Surrogate-model predictions

Task: estimate the ML-estimated r2SCAN+rVV10 result for Pm-3m TmMg(100) on top of Fm-3m VH2(111).
Answer: work per unit area to separate the interface into two free surfaces 2.41 J m⁻²

Q: What does ML-estimated r2SCAN+rVV10 give for Cmcm LaRh(010) on top of P4/nmm LaCuOSe(102) (remark: this method failed a lab check: work of separation)?
A: The work per unit area to separate the interface into two free surfaces is 1.33 J m⁻².

Task: estimate the ML-estimated r2SCAN+rVV10 result for Fd-3m HfMo2(111) on top of Fd-3m LaMg2(111).
Answer: work per unit area to separate the interface into two free surfaces 3.34 J m⁻²

Q: What does ML-estimated r2SCAN+rVV10 give for Fm-3m Pt(111) on top of P3121 AlPO4(10-10) (remark: this method failed a lab check: work of separation)?
A: The work per unit area to separate the interface into two free surfaces is 0.69 J m⁻².

Task: estimate the ML-estimated r2SCAN+rVV10 result for Cmc21 MoP2(111) on top of I4/mmm Pt2Si(112).
Answer: work per unit area to separate the interface into two free surfaces 2.38 J m⁻²

Task: estimate the ML-estimated r2SCAN+rVV10 result for P-6m2 WN(0001) on top of Fm-3m BaF2(111) (remark: this method failed a lab check: work of separation).
Answer: work per unit area to separate the interface into two free surfaces 0.89 J m⁻²

Task: estimate the ML-estimated r2SCAN+rVV10 result for Im-3m Fe(100) on top of P21/c Co2Al9(001).
Answer: work per unit area to separate the interface into two free surfaces 4.21 J m⁻²

Task: estimate the ML-estimated r2SCAN+rVV10 result for a Ca(111)/S-terminated 211 MAX-type Ti2SC(0001) stack (remark: this method has passed no lab check, and failed one on pairs that react).
Answer: reversible work per unit area to separate the interface into two free surfaces 2.78 J m⁻²

Task: estimate the ML-estimated r2SCAN+rVV10 result for a Ba(110)/Al-terminated 211 MAX-type Ti2AlN(0001) stack (remark: this method has passed no lab check, and failed one on pairs that react).
Answer: reversible work per unit area to separate the interface into two free surfaces 1.51 J m⁻²

Task: estimate the ML-estimated r2SCAN+rVV10 result for I-43m Pd16S7(110) on P4/nmm LaCuOSe(100) (remark: this method failed a lab check: work of separation).
Answer: work per unit area to separate the interface into two free surfaces 1.57 J m⁻²

Q: What does ML-estimated r2SCAN+rVV10 give for Pm-3m MgAg(100) on top of Pm-3m ScPt3(100)?
A: The work per unit area to separate the interface into two free surfaces is 3.58 J m⁻².

Q: What does ML-estimated r2SCAN+rVV10 give for Pm-3m LaPb3(100) on top of R-3m BaGeF6(10-10) (remark: this method failed a lab check: work of separation)?
A: The work per unit area to separate the interface into two free surfaces is 0.67 J m⁻².